This document contains no calculations or measurements, only machine-learned estimates of what each named method would give. Some random noise has been added.

Checked the ML-HSE06 incremental binding energy (separate cluster and interstitial minus the combined complex, all neutral) for Ge (Fd-3m) containing the Al interstitial attached to the vacancy-centred NV cluster and got 5.2 eV.
The short answer is that the ML-HSE06 total binding energy (neutral cluster relative to all its separate neutral parts, positive if bound) for a cluster of one As and two C substituted next to a vacancy in Ge is 1.7 eV.
The defect-pair binding energy (all species neutral, positive for attraction) obtained with ML-HSE06 for Re on a host lattice site next to substitutional Mo on the Ge site in germanium is about 1.86 eV.
We report the ML-HSE06 binding energy (energy released when two neutral defects form a neutral pair) for a pair of adjacent defects in SiGe, ordered as zinc blende (the real alloy is random) comprising Pd substituting for Ge and interstitial Mn as 2.0 eV.
The ML-HSE06 data give the neutral-pair binding energy (positive when the pair is more stable than its separate neutral parts) for one Li atom in an interstitial position and a single Al atom replacing Ge side by side in germanium as 1.2 eV.
Note that the ML-HSE06 neutral binding energy (referenced to the two isolated neutral defects, positive if pairing is favoured) for one Na atom in place of a host Si atom in the first coordination shell of the Sb-on-Si substitution in SiGe is about 1.3 eV.
In ML-HSE06, the cumulative binding energy associated with a vacancy with one C and three B on neighbouring lattice sites in Ge (remark: all defects neutral) is 0.39 eV.
For the Cl interstitial attached to a single MgV defect in Si, ML-HSE06 gives the interstitial detachment energy (cost of moving the added interstitial far from the cluster, all species neutral) as 3.27 eV.
Using ML-HSE06, we find that the interstitial trapping energy (energy before capture minus energy after, neutral charge states throughout) for O at an interstitial site held at a vacancy decorated with one Zn on adjacent substitutional sites in silicon is about 2.37 eV.
If you need the pair dissociation energy (energy needed to split the neutral pair into isolated neutral defects) for the nearest-neighbour configuration of Ta at an interstitial site and interstitial Mn in germanium, ML-HSE06 gives 1.9 eV.
If ML-HSE06 is used for interstitial Ru as a nearest neighbour of a single Au atom replacing Si in silicon, the resulting binding energy (energy released when two neutral defects form a neutral pair) is 1.53 eV.
